MgBaMnO4 (space group Fmm2)
functional: ML-r2SCAN+U
Curie Weiss temperature: -55 K

CaMg3F8 (space group C222)
functional: ML-r2SCAN+U
elastic constant (C66): 32.1 GPa

strontium nickel niobate (Sr$_3$NiNb$_2$O$_9$) (space group P-3m1, No. 164)
functional: ML-r2SCAN
lead of parallel spins over the best other order: -12 meV per magnetic atom

Sr$_2$SbTe (space group R-3m, No. 166)
functional: ML-r2SCAN+rVV10
permittivity at 633 nm (ε2): 2.1